Estimates, from a fitted model

For each compound: ML-estimated band gap [electronvolts]; ML-estimated highest phonon frequency [cm⁻¹]; ML-estimated Debye temperature [K]; ML-estimated bulk modulus K [GPa]; ML-estimated melting point [K]
Sn$_{0.45}$Ge$_{0.55}$S: 1.37 320 242 38.3 911
Dy$_{0.91}$Gd$_{0.09}$AlO$_{3}$: 7.38 760 603 206 2168
ClFeO$_{6}$S$_{2}$: 3.33 1200 342 34.1 757
Ga$_{6}$MgO$_{14}$Si$_{2}$ [P6$_{3}$]: 5.77 1000 577 164 1762
H$_{9}$ReZn: 4.70 2200 284 19.1 396
Os$_{0.9}$Nb$_{0.1}$Se$_{2}$: 1.04 290 277 114 1644
CsNdSiO4: 6.33 950 339 72 1700
Mg$_{5}$O$_{6}$Zn: 6.32 590 806 159 2461
KRhSe$_{2}$ [R$\bar{3}$m]: 1.16 230 258 58 1256
CdO$_{3}$Pt: 1.77 610 335 190 1471
ZnAs2H6O7: 4.88 2500 319 30.9 585
BP$_{0.7}$N$_{0.3}$: 2.02 960 1018 192 1912
FeO$_{7}$RbS$_{2}$ [R$\bar{3}$m]: 3.33 1200 359 39.9 997
Li$_{0.2}$K$_{2.8}$BO$_{3}$: 4.74 1300 324 39.1 1070
ZnSe$_{0.97}$O$_{0.03}$: 2.54 280 274 65 1690
BiOBr0.1I0.9: 1.71 470 147 36.8 898
K$_{2}$O$_{8}$P$_{2}$Pr: 6.30 1100 388 54 1367
BaSn0.8Si0.2O3: 3.51 820 505 167 1908
Cu$_{3}$S$_{3}$Tm: 1.62 330 287 80 1421
Rb2ZnPb3Se8 [P212121]: 1.31 240 144 20.1 824
AsO$_{3}$Tl$_{3}$: 2.22 650 139 25.5 678
Zn$_{0.96}$Ni$_{0.04}$S: 3.43 330 333 75 1781
Al$_{2}$FeSe$_{4}$: 1.93 410 247 40.6 1433
MnMoNi$_{2}$O$_{6}$ [I4/m]: 1.56 770 454 146 1523
CdCoRu$_{2}$S$_{6}$Zn: 0.87 400 298 88 1286
KGaGe$_{2}$Se$_{5.88}$Te$_{0.12}$: 2.26 330 190 23.8 919
Al$_{0.93}$Sb$_{1.07}$Se$_{0.003}$: 1.60 330 290 57 1244
Ba$_{0.95}$Sr$_{0.05}$O [Fm$\bar{3}$m]: 4.24 210 286 75 2130
Al$_{0.38}$In$_{0.62}$CuSe$_{2}$: 1.47 360 238 62 1291
NaHgPS$_{3.9}$Te$_{0.1}$: 2.85 560 192 26.0 830
Bi$_{7}$CsS$_{11}$: 1.04 310 188 34.3 1074
Hg$_{2}$I$_{0.4}$Re$_{0.6}$O: 1.60 550 121 45.1 855